* film of largely disordered Zr3Rh on Al2O3: ML-r2SCAN (remark: a learned potential made the glass) unrelaxed W_sep 3.91 J m⁻²
* In0.375Ga0.625As/Al0.3125Ga0.6875As on InP(001): ML-HSE06 + SOC (remark: this method failed a lab check) CBO (second layer relative to the first layer) 0.48 eV
* SrAl2O(BO3)2 (R-3c), Al_Sr: ML-HSE06 (remark: further charges may be stable) ε(0/1-) − Ev 5.24 eV
* LaMnO2 (P4/mmm): ML-r2SCAN compression modulus 135 GPa
* C4H12F6N2Si (C2/c), (001) surface plane: ML-r²SCAN+rVV10 surface energy γ 0.18 J m⁻²
* NaY(SO4)2 (P21/m): ML-r2SCAN (remark: without LO-TO splitting) highest Γ-point phonon frequency 1279 cm⁻¹
* Mn3NiRh4 (Pmmm): ML-r2SCAN unscreened plasma frequency 4.51 eV
* Fd-3m LiZn(111)/P4/mmm TaRu(111): ML-r²SCAN+rVV10 (remark: this method failed a lab check) work of separation per unit area 3.13 J m⁻²
* glassy B45Fe48P7: ML-r2SCAN (remark: a learned potential made the glass) per-atom formation energy -0.02 eV per atom
* glassy SiZrOxNy (Si:Zr = 55:45, O:N = 82:18): ML-r²SCAN with HSE06's shift (remark: a learned potential made the glass; this method failed a lab check) predicted Tauc optical gap 4.29 eV
* Ca3SiN3 (C2/m): ML-r2SCAN conduction-band effective mass 0.86 m_e
* Sr4Zn3In9Au4 (P3m1), neutral Au vacancy, Au-rich: ML-r2SCAN defect formation enthalpy ΔHf 1.11 eV
* SrNiTa2O7 (P21/c), Ni_Sr–Sr_Ni double antisite, charge: 0: ML-r²SCAN+U ΔE for site exchange of a nearby atom pair 2.74 eV
* AgMgVO4 (Pnma), C on O's site: ML-r²SCAN with HSE06 band edges (remark: further charges may be stable) ε(0/1-) − Ev 2.16 eV
* SrMg3TiN4 (I41/a), Cr_Ti: ML-r²SCAN with HSE06 band edges (remark: further charges may be stable) ε(1+/0) − Ev 1.87 eV
* Fm-3m Cu(111)/P-3m1 MgCl2(0001): ML-r²SCAN+rVV10 (remark: this method failed a lab check) work of separation per unit area 0.29 J m⁻²
* LaMg2Ni2 (C2/m), (001) surface plane: ML-r2SCAN surface energy γ 0.87 J m⁻²
* KTa9Nb4Bi2 (P4/nmm), (001) surface: ML-r2SCAN electron work function 2.04 eV
* TlBiO4 (P21/c): ML-r²SCAN, quasi-harmonic to first order mean linear thermal expansion coefficient at room temperature from r2SCAN 4.7 ×10⁻⁶ K⁻¹
* NiAl(110) on HfSi(111) (FeB structure): ML-r²SCAN+rVV10 (remark: this method failed a lab check) interface separation energy 2.87 J m⁻²
* glassy SiCaOxNy (Si:Ca = 68:32, O:N = 58:42): ML-r²SCAN+rVV10 (remark: a learned potential made the glass) volumetric mass density 2.84 g/cm³
* Y4Sb4S9O3 (R3): ML-HSE06 predicted band gap 2.00 eV
* Nb8Te15Se5 (P4132), at 300 K: ML-r2SCAN lattice thermal conductivity κ_pure of isotopically pure material 2.19 W/(m·K)
* WGe2 on 4H-SiC(0001): ML-r2SCAN γ_int 2.04 J m⁻²